Surrogate-model predictions

{"compound": "I222 Ag2BaSnS4(010)/P6_3/mmc MnTe(0001) junction", "method": "ML-predicted r²SCAN+rVV10", "work of separation [J m⁻²]": 1.06}
{"compound": "Fm-3m TiC(100)/P-3m1 CaO2H2(0001) junction", "method": "ML-predicted r²SCAN+rVV10", "remark": "this method failed a lab check: work of separation", "work of separation [J m⁻²]": 0.58}
{"compound": "P6_3/mmc PtSn(10-10)/Pm-3m YMg(100) junction", "method": "ML-predicted r²SCAN+rVV10", "work of separation [J m⁻²]": 2.72}
{"compound": "P2_13 CoSi(110)/I-42d ZnSnSb2(110) junction", "method": "ML-predicted r²SCAN+rVV10", "remark": "this method failed a lab check: work of separation", "work of separation [J m⁻²]": 1.49}
{"compound": "Pnma GdAlO3(100)/Fm-3m RbI(110) junction", "method": "ML-predicted r²SCAN+rVV10", "work of separation [J m⁻²]": 0.52}
{"compound": "P-3m1 Ti2O(0001)/P6_3mc MoN(11-20) junction", "method": "ML-predicted r²SCAN+rVV10", "work of separation [J m⁻²]": 5.93}
{"compound": "Pbam Ru5Si3(110)/Fm-3m Li2S(110) junction", "method": "ML-predicted r²SCAN+rVV10", "remark": "this method failed a lab check: work of separation", "work of separation [J m⁻²]": 1.66}
{"compound": "film of AgMg(110) on OsB2(110)", "method": "ML-predicted r²SCAN+rVV10", "remark": "this method has passed no lab check, and failed one on pairs that react", "work of separation [J m⁻²]": 2.72}
{"compound": "Pm-3m YbIn(110)/Pm-3n Mo3Ga(100) junction", "method": "ML-predicted r²SCAN+rVV10", "work of separation [J m⁻²]": 2.8}
{"compound": "Im-3m W(110)/I-42m Ag2BaGeS4(110) junction", "method": "ML-predicted r²SCAN+rVV10", "remark": "this method failed a lab check: work of separation", "work of separation [J m⁻²]": 1.92}
{"compound": "Ru(0001) on VN(001) (rock salt structure)", "method": "ML-predicted r²SCAN+rVV10", "remark": "this method has passed no lab check, and failed one on pairs that react", "work of separation [J m⁻²]": 2.86}
{"compound": "Pm-3n Nb3Te(110) on Pnma Ru2Si(100)", "method": "ML-predicted r²SCAN+rVV10", "work of separation [J m⁻²]": 5.88}